These calculated values have been blurred a little, so none is exact

| Formula | Symmetry | System | Method | Remark | Result |
|---|---|---|---|---|---|
| α-Al2O3 | R-3c | C on O's site next to interstitial Cu | approximate HSE06 | a level of C_O–Cu_i may be missing | charge-state transition level (+1/0) referenced to the VBM 3.44 eV |
| hafnium(IV) oxide | Pca21 | Sn_i migration, polar orthorhombic, neutral charge state | approximate r2SCAN | - | migration barrier height along [1 0 0] 1.63 eV |
| alpha-quartz silicon(IV) oxide | P3221 | C-Al pair (C_Si–Al_Si) | approximate HSE06 | - | association energy for Al_Si^{0} + C_Si^{+1} → (Al_Si-C_Si)^{+1} (positive = bound) 0.69 eV |
| hafnium zirconate | Pc | H-Ti pair (H_i–Ti_Hf), alloy with ordered site occupancy | approximate HSE06 | - | charge-state transition level (-2/-3) referenced to the VBM 5.05 eV |
| hexagonal boron nitride | - | Al-Al pair (Al_B–Al_B) | approximate HSE06 | Al_B–Al_B(0) has rearranged away from the named sites; Al_B–Al_B(-1) has rearranged away from the named sites | charge-state transition level (0/-1) referenced to the VBM 4.03 eV |
| wurtzite AlN | P63mc | C on N's site next to O on N's site | approximate HSE06 | - | charge-state transition level (+1/0) referenced to the VBM 1.56 eV |
| monoclinic zirconium(IV) oxide | P21/c | Sc-Sc pair (Sc_Zr–Sc_Zr) | approximate HSE06 | - | association energy for Sc_Zr^{0} + Sc_Zr^{0} → (Sc_Zr-Sc_Zr)^{0} (positive = bound) 1.3 eV |
| elemental silicon-I | - | Zn-Ga pair (Zn_Si–Ga_Si) | approximate HSE06 | - | association energy for Ga_Si^{-1} + Zn_Si^{0} → (Ga_Si-Zn_Si)^{-1} (positive = bound) 0.86 eV |
| wurtzite GaN | P63mc | Cd on Ga's site next to interstitial Be | approximate HSE06 | - | association energy for Cd_Ga^{-1} + Be_i^{+2} → (Cd_Ga-Be_i)^{+1} (positive = bound) 1.43 eV |
| 4H-carborundum | P63mc | vacancy-Ga pair (V_Si–Ga_Si) | approximate HSE06 | Ga_Si–v_Si(-1) can rearrange into a lower defect; Ga_Si–v_Si can rearrange into a lower defect | charge-state transition level (-1/-2) referenced to the VBM 1.45 eV |